BaMnTaN₃ (No. 4), neutral vacancy on the N sublattice (VN)
functional: ML-r2SCAN
vacancy-induced change in total magnetic moment: 1.025 Bohr magnetons

BaSb2P (P4mm)
functional: ML-r2SCAN+rVV10
Fermi-level density of states: 0.319 per eV per atom

In₇Hg₃HS₁₄ (No. 83)
functional: ML-r2SCAN+rVV10 shifted to the HSE06 gap
threshold energy for direct absorption of 10 per micrometer: 3.18 eV

Co2TeSe3 (C2/m)
functional: ML-r2SCAN+rVV10
B: 49 GPa